# Approximate values from a learned model (not calculations)

formula  space group  functional  result
DyLuO₃  Pnma  ML-DFT-HSE06  high-frequency relative permittivity 3.90
ZrTa₂O₇  P1̄  ML-r2SCAN0  high-frequency relative permittivity 4.21
PbO  P2₁3  ML-DFT-r2SCAN  high-frequency dielectric constant ε∞ (r2SCAN) 6.05
ZrSnO₃  R3m  ML-DFT-r2SCAN  high-frequency dielectric constant ε∞ (r2SCAN) 5.35
NaScTi2O6  P21/m  ML-DFT-r2SCAN  high-frequency relative permittivity 4.24
Sr3Al2(SeO3)6  R-3c  ML-DFT-r2SCAN  high-frequency relative permittivity 3.17
CaBe₃O₄  P6̄2c  ML-DFT-HSE06  high-frequency relative permittivity 2.92
BaPd₂Se₃  R3̄  ML-HSE06, on the structure from r2SCAN+rVV10  high-frequency dielectric constant (HSE06) 10.4
SrSnSe3  P21/c  ML-r2SCAN and r2SCAN+rVV10  high-frequency relative permittivity 6.42
C₁₅H₂₃NO  C2  ML-DFT-HSE06  high-frequency relative permittivity 2.52
TmMoO₄F  P2₁/c  ML-HSE06, on the structure from r2SCAN  high-frequency dielectric constant (HSE06) 3.33
Cu₃NbSe₄  I4̄2m  ML-DFT-r2SCAN  high-frequency dielectric constant ε∞ (r2SCAN) 10.0